Estimated by a model fitted to DFT

## Fm-3m Pd(111) on I4/mmm HfH2(101)
estimated r²SCAN+rVV10 results
separation work: 3.8 J/m^2

## Cmcm TiSi2(001) on I41/a SrWO4(101)
estimated r²SCAN+rVV10 results
remark: this method failed a lab check: work of separation
separation work: 0.66 J/m^2

## film of MgCu₂(110) on LaSF(001)
estimated r²SCAN+rVV10 results
remark: this method failed a lab check: work of separation
separation work: 1.28 J/m^2

## film of LaZn(110) on hexagonal MoS₂(0001)
estimated r²SCAN+rVV10 results
remark: this method failed a lab check: work of separation
separation work: 1.08 J/m^2

## Pm-3m NiAl(110) on C2/m Nb2Se(100)
estimated r²SCAN+rVV10 results
separation work: 2.09 J/m^2

## P63/m Nb3Se4(10-10) on I4/mmm WSi2(001)
estimated r²SCAN+rVV10 results
separation work: 1.98 J/m^2

## film of Cu₂SnTe₃(010) on HfPdSn(110)
estimated r²SCAN+rVV10 results
remark: this method failed a lab check: work of separation
separation work: 2.15 J/m^2

## C2/m NbTe2(20-1) on C2/c Ta6S(001)
estimated r²SCAN+rVV10 results
separation work: 2.18 J/m^2

## P4/mmm TiAl(101) on R-3m Sr3V2O8(01-12)
estimated r²SCAN+rVV10 results
remark: this method failed a lab check: work of separation
separation work: 1.01 J/m^2

## film of Ge(100) on NaTmS₂(101̄4)
estimated r²SCAN+rVV10 results
separation work: 1.06 J/m^2

## film of ZrB₂(112̄0) on AuSn(101̄0)
estimated r²SCAN+rVV10 results
separation work: 2.43 J/m^2

## film of IrO₂(110) on LaCuO₂(011̄2)
estimated r²SCAN+rVV10 results
remark: this method failed a lab check: work of separation
separation work: 2.19 J/m^2

## film of GeS(100) on Sb₂Te₃(0001)
estimated r²SCAN+rVV10 results
separation work: 0.32 J/m^2

## Y(0001) on HfSi(210) (FeB structure)
estimated r²SCAN+rVV10 results
remark: this method has passed no lab check, and failed one on pairs that react
ideal work of separation (W_sep): 2.65 J/m^2

## film of Cu₂SnTe₃(010) on GaF₃(101̄4)
estimated r²SCAN+rVV10 results
remark: this method failed a lab check: work of separation
separation work: 0.48 J/m^2

## P-3m1 Sb2Te(0001) on P-3m1 Sc2C(0001)
estimated r²SCAN+rVV10 results
separation work: 1.95 J/m^2